# Values estimated by a neural network for materials that may not exist (not simulated directly)

* Li3La6MnIn3Se16 (Cc), temperature: 300: ML-r2SCAN mean lattice thermal conductivity with one isotope of each element at 300 K by the Boltzmann equation in r2SCAN 0.73 W/(m K)
* Ti3Ta on an amorphous alumina substrate, interfacial oxygen 7 nm⁻²: ML-r2SCAN (remark: a learned potential made the glass) unrelaxed work of separation 2.34 J/m²
* tetragonal silver indium selenide (110)/cubic calcium sulfide (100) stack: ML-r2SCAN+rVV10 (remark: this method failed a lab check) work of separation 0.46 J/m²
* PbAlCl6 (C2), (130) surface: ML-r2SCAN+rVV10 surface energy 0.15 J/m²
* tin (100)/yttrium disilicate (111): ML-r2SCAN+rVV10 with HSE06 band edges electron barrier 2.57 eV
* SnTlF7 (Cmc21): ML-r2SCAN energy of formation -2.33 eV per atom
* a-B19.6Mg12.7Si5.3Ge3.3O59.2: ML-r2SCAN+rVV10 (remark: a learned potential made the glass) Young's modulus 66 GPa
* TlNpO4 (P2/m), (001) surface: ML-r2SCAN surface energy 0.17 J/m²
* Fe3Si (Pm-3n), Fe–Si antisite pair, charge: 0: ML-r2SCAN energy to exchange two nearby atoms 1.43 eV
* Ga3RbTe8S12 (P1): ML-GW (G0W0@HSE06) predicted band gap 1.87 eV
* amorphous Al62Cu38 oxynitride with 46% N: ML-r2SCAN+rVV10 (remark: a learned potential made the glass) formation energy -1.78 eV/atom
* SrTi0.75Sn0.25O3/sodium antimonate, coherently strained to (001)-oriented LaScO3: an ML model of a dielectric-dependent hybrid with spin–orbit coupling (remark: this method failed a lab check) electron barrier from the first layer into the second -1.53 eV
* TaCoBaO5 (C2/c), T/K = 300: ML-r2SCAN+U isotopically pure lattice thermal conductivity 3.5 W/(m K)
* amorphous germanium-tellurium-selenium (14 at.% Ge, 9 at.% Te and 77 at.% Se): an ML model of a learned potential density 4.21 g/cm³
* V2O5 (Cmmm), (110) surface plane: ML-r2SCAN ionization potential 8.10 eV
* Y2Tl4GeS10 (C2/m), (40-1) surface: ML-r2SCAN ionization potential 5.37 eV